Values estimated by a neural network for materials that may not exist (not first-principles results)

- Al0.5625Ga0.4375As0.3125Sb0.6875/Zn0.4375Cd0.3125Mg0.25Se0.625Te0.375 heterostructure, pseudomorphic on In0.375Ga0.625As(001): ML-HSE06 + SOC (remark: this method failed a lab check) conduction band offset of the second layer with respect to the first layer -0.48 eV
- InxGa1−xAs (x = 0.5)/AlxGa1−xAs (x = 0.5625) heterostructure, pseudomorphic on GaSb(001): ML-HSE06 + SOC (remark: this method failed a lab check) conduction band offset of the second layer with respect to the first layer 0.65 eV
- InxGa1−xP (x = 0.3125)/Al0.125Ga0.875As0.625P0.375 heterostructure, pseudomorphic on GaAs(001): ML-HSE06 + SOC (remark: this method failed a lab check) conduction band offset of the second layer with respect to the first layer 0.01 eV
- In0.1875Al0.8125N/In0.125Al0.875N on GaN(0001): ML-HSE06 + SOC (remark: this method failed a lab check) conduction band offset of the second layer with respect to the first layer 0.32 eV
- Al0.6875Ga0.3125As0.9375Sb0.0625/GaAs heterostructure, pseudomorphic on Al0.4375Ga0.5625As(001): ML-HSE06 + SOC (remark: this method failed a lab check) conduction band offset of the second layer with respect to the first layer -0.25 eV
- Ge0.96875Sn0.03125/Si0.25Ge0.75 on Ge(110): ML-HSE06 + SOC (remark: this method failed a lab check) conduction band offset of the second layer with respect to the first layer 0.04 eV
- AlAs1−xSbx (x = 0.3125)/In0.125Ga0.875As0.6875Sb0.3125 heterostructure, pseudomorphic on GaAs(001): ML-HSE06 + SOC (remark: this method failed a lab check) conduction band offset of the second layer with respect to the first layer -0.05 eV
- InxAl1−xAs (x = 0.5)/In0.1875Al0.8125As0.125Sb0.875 heterostructure, pseudomorphic on InAs0.9375P0.0625(001): ML-HSE06 + SOC (remark: this method failed a lab check) conduction band offset of the second layer with respect to the first layer 0.76 eV